Estimates for ideal, clean interfaces

| Compound | Functional | Remark | Interfacial work of separation [J/m^2] |
|---|---|---|---|
| Pnma CaTiO3(001) on F-43m InAs(110) | ML-r2SCAN+rVV10 | - | 0.52 |
| CoAl(110) on RuO2(101) (rutile structure) | ML-r2SCAN+rVV10 | this method has passed no lab check, and failed one on pairs that react | 3.17 |
| Fd-3m La2Hf2O7(110) on R-3 BaSnF6(10-10) | ML-r2SCAN+rVV10 | - | 0.74 |
| I-42d ZnGeP2(100) on Immm LiC(112) | ML-r2SCAN+rVV10 | - | 0.79 |
| P-6m2 ZrTe(10-10)/Pnma BaCu2S2(001) interface | ML-r2SCAN+rVV10 | this method failed a lab check: work of separation | 0.6 |
| P63/mmc MoS2(0001)/I-42d ZnSiAs2(101) interface | ML-r2SCAN+rVV10 | - | 0.22 |
| Pm-3m TbMg(110)/F-43m NbRuSb(110) interface | ML-r2SCAN+rVV10 | this method failed a lab check: work of separation | 2.64 |
| Ba(110)–Ti2N(101) interface | ML-r2SCAN+rVV10 | this method has passed no lab check, and failed one on pairs that react | 1.52 |
| I4/mcm Cr5B3(101) on R3c BiFeO3(11-20) | ML-r2SCAN+rVV10 | this method failed a lab check: work of separation | 3.49 |
| W(110)–B-ended MgB2(0001) interface | ML-r2SCAN+rVV10 | this method has passed no lab check, and failed one on pairs that react | 6.46 |
| Pnma PdSi(011)/R3m GeTe(11-20) interface | ML-r2SCAN+rVV10 | this method failed a lab check: work of separation | 1.15 |
| I4/mmm Y2BiO2(103)/Cmcm ScSi(010) interface | ML-r2SCAN+rVV10 | - | 1.42 |
| Sn(100)–LaGaO3(010) interface | ML-r2SCAN+rVV10 | this method failed a lab check: a work of adhesion's change between two substrates | 1.37 |
| F-43m InAs(110)/Fm-3m LiF(100) interface | ML-r2SCAN+rVV10 | - | 0.2 |
| Fm-3m Mg2Si(110)/Cc Cu2SiSe3(010) interface | ML-r2SCAN+rVV10 | - | 1.06 |
| R-3m HgIn(10-14) on Pna21 BeSiN2(100) | ML-r2SCAN+rVV10 | this method failed a lab check: work of separation | 1.37 |